Predictions of a model fitted to DFT for known or invented materials (not simulated directly).

According to ML-HSE06+D3, Cd9Sb4As2 (C2/m) has a predicted band gap of 0.07 eV.

According to ML-r2SCAN, the (001) surface of Ce3OsSi (Fmmm) has a work function of 2.77 eV.

According to ML-r2SCAN+rVV10, the (011) surface of K2BaLa2Zn2Au6S10 (P1) has a surface energy of 0.51 J/m².

At the ML-r2SCAN level, amorphous La77Al16Sr7 oxynitride with 30% N (remark: a learned potential made the glass) shows a static dielectric constant of 25.6.

At the ML-r2SCAN+rVV10 level, C3H6O2 (Pnma) shows a mean electron effective mass of 2.43 electron masses.

At the ML-r2SCAN with HSE06 band edges level, Ce on Zr's site in PbZrF6 (C2/m) (remark: further charges may be stable) shows a transition level above valence band (0/-1) of 4.12 eV.

According to ML-r2SCAN, a (0001) slab of germanium(IV) nitride (P-3m1) has a surface energy of 0.03 J/m².

At the ML-r2SCAN with HSE06 band edges level, a P-on-Al antisite in indium aluminum phosphide InAlP2 (I-42d) (remark: further charges may be stable) shows a transition level above valence band (0/-1) of 2.10 eV.

At the ML-r2SCAN level, amorphous Co59Ga15Nb18Cr8 (remark: a learned potential made the glass) shows a formation energy of 0.04 eV/atom.

At the ML-r2SCAN+rVV10 level, Cl12CoCs6Na4O6Te3 (P-1) shows a hole mass of 20.7 m_e.

At the ML-r2SCAN+rVV10 level, Ag2BaGeS4 (110) with a Ta5N6 (10-10) overlayer (remark: this method failed a lab check) shows a work of separation of 2.26 J/m².

According to ML-r2SCAN, the LaTe/diamond (111) metal-semiconductor junction has an interface energy of 3.47 J/m².

At the ML-r2SCAN level, GaO9Sb3 (Pmc21) (remark: without LO-TO splitting) shows a highest zone-center phonon frequency of 857 cm⁻¹.

According to ML-r2SCAN, the (001) surface of Cd3N2 (I4/mmm) has a work function of 3.85 eV.

At the ML-r2SCAN+rVV10 with HSE06 band edges level, C on P's site in Sr4In10As5P5 (P1) (remark: further charges may be stable) shows a transition level above valence band (0/-1) of 0.01 eV.

At the ML-DD-RSH-CAM level, a F-on-S substitution in calcium sulphide (Fm-3m) (remark: further charges may be stable) shows a transition level above valence band (+1/0) of 3.98 eV.

According to ML-r2SCAN, Nb3Lu on amorphous HfO2 (remark: a learned potential made the glass) has a unrelaxed work of separation of 3.52 J/m².

According to ML-r2SCAN, BiO18Pb3Sb2Ta3 (P-1) (remark: without LO-TO splitting) has a highest zone-center phonon frequency of 863 cm⁻¹.

According to ML-r2SCAN, a neutral Al monovacancy in plutonium aluminum telluride Pu2AlTe (Cmcm) (under aluminum-rich conditions) has a formation energy of 1.90 eV.

According to ML-HSE06 with spin–orbit coupling, the GaSb/In0.4375Al0.5625P0.1875Sb0.8125 heterojunction, pseudomorphic on Al0.75Ga0.25As0.1875Sb0.8125(001) (remark: this method failed a lab check) has an electron barrier from the first layer into the second of 0.27 eV.

At the ML-r2SCAN+rVV10 with HSE06 band edges level, wolframite-structured InTaO4 (−111) with a Rh (001) overlayer shows an electron barrier of 2.30 eV.

At the ML-r2SCAN level, a (010) slab of intermetallic Mo3Bi4 (Immm) shows a work function of 4.09 eV.

According to ML-r2SCAN, a (001) slab of calcium yttrium boride CaYB (Cmcm) has an adsorption energy of H by r2SCAN of -0.97 eV.

According to ML-r2SCAN, a neutral N vacancy in Mo6Ni3AgN2 (C2) (N-rich) has a formation energy of 1.83 eV.